Machine-learning estimates, not calculations

Q: What does surrogate hybrid DFT (HSE06) give for Hf-site Re next to O-site N (Re(Hf)–N(O)) in monoclinic HfO2 (remark: shallow levels aren't counted)?
A: The transition level ε(2+/+) measured from the VBM is 2.45 eV.

Q: What does ML-estimated hybrid DFT (HSE06) give for S-site O next to Mo-site La (O(S)–La(Mo)) in 2H-MoS2 (remark: shallow levels aren't counted)?
A: The transition level ε(0/−) measured from the VBM is 0.31 eV.